Surrogate-model predictions

Formula & Symmetry & Case & Method & Remark & Acceptor ionization energy (0/1−) [eV] \\
\hline
wurtzite zinc oxide & P6$_3$mc, No. 186 & (O$_\text{Zn}$ + S$_\text{O}$) complex & ML-estimated HSE06 & shallow levels aren't counted & 2.19 \\